1. SrYSb6Pd2Rh9 (Amm2): ML-DFT-r2SCAN Pugh's ductility index (B/G) 2.9
2. Y3NiZn (P-1): ML-DFT-r2SCAN Pugh's ductility index (B/G) 3.1
3. C30H22Br8Cd2N4O12 (P-1): ML-r2SCAN+rVV10 Pugh's ductility index (B/G) 2.4
4. Y6Zn2CdS12 (Pnma): ML-DFT-r2SCAN Pugh's ductility index (B/G) 2.2
5. GdTiNi3 (I4mm): ML-DFT-r2SCAN Pugh's ductility index (B/G) 3.3
6. DyZn5 (Cmmm): ML-DFT-r2SCAN Pugh's ductility index (B/G) 2.1
7. MgCu5Zn2 (C2/m): ML-DFT-r2SCAN Pugh's ductility index (B/G) 3.2
8. Sr2MoRhO6 (Fm-3m): ML-DFT-r2SCAN Pugh's ductility index (B/G) 2.4